## film of tetragonal BaTiO3(100) on Rb2PtS2(011)
ML-r2SCAN+rVV10 with HSE06 band edges results
valence offset (film less substrate): -2.42 eV

## Mn15FeO32 (C2/m, No. 12)
ML-r2SCAN+U results
mean electron effective mass: 3.1 electron masses

## interface of YInO3 with KxAg1−xTaO3 (x = 0.5) on LaInO3(001)
an ML model of a dielectric-dependent hybrid + spin-orbit coupling results
remark: this method failed a lab check
electron barrier from the first layer into the second: -0.95 eV

## Sc5Pd2Pb2O10 (I4)
ML-HSE06 results
predicted band gap: 0.33 eV

## interface of InxGa1−xAs (x = 0.75) with In0.8125Al0.1875As0.6875P0.3125 on GaSb(001)
ML-HSE06 + spin-orbit coupling results
remark: this method failed a lab check
electron barrier from the first layer into the second: 0.37 eV

## MgF2(111) surface (Fm-3m, No. 225), from the bulk band edges
ML-HSE06 results
ionization potential: 10.58 eV

## LaRh2Sn2B (I4/mmm, No. 139)
ML-HSE06 results
predicted band gap: 0.00 eV

## interface of ZnxCd1−xSe (x = 0.4375) with In0.1875Al0.75Ga0.0625As on GaAs(001)
ML-HSE06 + spin-orbit coupling results
remark: this method failed a lab check
electron barrier from the first layer into the second: 0.70 eV

## Sm3CoGaS7 (P63, No. 173)
ML-r2SCANh results
static dielectric constant: 15.7

## RhTiF6 (P-1, No. 2)
ML-r2SCAN+U+rVV10 results
formation energy: -2.78 eV per atom

## glassy SiC1.7N0.633 (density 2.856 g/cm³)
ML-r²SCAN results
remark: a learned potential made the glass
static dielectric constant: 12.5

## Na7InAg7Sb15(01-12) surface (R-3m, No. 166)
ML-RPBE results
adsorption energy of H by RPBE: 0.15 eV